{"compound": "BiRb2Se4Y", "space_group": "No. 10", "system": "(001) slab", "method": "ML-r2SCAN+rVV10", "ionization energy [eV]": 2.25}
{"compound": "Pb (111) on top of BaCl2 (001)", "method": "ML-r2SCAN+rVV10 with HSE06 band edges", "remark": "this method failed a lab check", "ΦBn [eV]": 2.63}
{"compound": "CuMg23Mo7N32Re", "space_group": "No. 1", "method": "ML-r²SCAN", "estimated energy band gap [eV]": 1.13}
{"compound": "interface between Cd3Pd and ZrO2, with 4.5 O/nm² at the interface", "method": "ML-r²SCAN", "remark": "a learned potential made the glass; this method failed a lab check", "metal gate effective work function [eV]": 5.03}
{"compound": "ordered AsSe0.8S1.2", "space_group": "No. 29", "method": "ML-r2SCAN+D4", "remark": "without LO-TO splitting", "maximum zone-center phonon frequency (no LO-TO splitting) [1/cm]": 396}
{"compound": "melt-quenched amorphous Si0.66Y0.25B0.09O0.973N0.571", "method": "ML-r2SCAN+rVV10", "remark": "a learned potential made the glass", "formation energy E_f [eV atom⁻¹]": -2.40}
{"compound": "Ga8MgPd6Sc", "space_group": "No. 65", "system": "Pd/Mg site exchange, charge: 0", "method": "ML-r²SCAN", "formation energy of a pair of neighbouring anti-site defects [eV]": 0.57}
{"compound": "ordered CaGe0.5Si0.5P2", "space_group": "No. 82", "system": "vacant P site (Va_P)", "method": "ML-r2SCAN with HSE06 band edges", "remark": "further charges may be stable", "ε(+1/0) − Ev [eV]": 0.99}